At the ML-r2SCAN meta-GGA level, the (110) surface of cadmium titanium oxide Cd2Ti3O8 [P4332, #212] shows a tensile surface stress averaged over directions of -0.03 N/m.

At the ML-r2SCAN meta-GGA level, spinel Cr2CuSe4(111) shows a tensile surface stress averaged over directions of -0.26 N/m.